tetragonal Mg2SiAgRh4 (space group P4/mmm, tetragonal) by ML-r²SCAN → reflectance at 633 nm 54.6 %
hexagonal SnAlTa (space group P-62m, hexagonal) by ML-r²SCAN → reflectance at 633 nm 53.1 %
Pd6Si2P (space group P-62m) by ML-r²SCAN → reflectance at 633 nm 55.2 %
hexagonal In2NiZr6 (space group P-62m, hexagonal) by ML-r²SCAN → reflectance at 633 nm 53.2 %
MnBe2 (space group P6/mmm) by ML-r²SCAN → reflectance at 633 nm 55.9 %
triclinic SnIr4La2Sb3 (space group P-1, triclinic) by ML-r²SCAN → reflectance at 633 nm 46.2 %
tetragonal Ag2Pd4Ca (space group I4/mmm, tetragonal) by ML-r²SCAN → reflectance at 633 nm 52.6 %
rhombohedral TiHf4N3 (space group R-3m, rhombohedral) by ML-r²SCAN → reflectance at 633 nm 55.6 %